ML-HSE gives amorphous tantalum silicon barium titanium oxide (Si/(Ta+Si+Ba+Ti) = 0.36, Ba/(Ta+Si+Ba+Ti) = 0.14, Ti/(Ta+Si+Ba+Ti) = 0.03) (remark: a learned potential made the glass) a predicted gap with tail states of 4.87 eV.

ML-r²SCAN predicts that a-GaON (44.4 at.% Ga, 33.3 at.% O and 22.2 at.% N) (remark: a learned potential made the glass) has a predicted gap with tail states of 2.28 eV.

ML-r²SCAN gives amorphous silicon tantalum oxide (Ta/(Si+Ta) = 0.37) (remark: a learned potential made the glass) a predicted gap with tail states of 4.11 eV.

ML-HSE gives amorphous Mg41La36As23 oxide (remark: a learned potential made the glass) a predicted gap with tail states of 4.89 eV.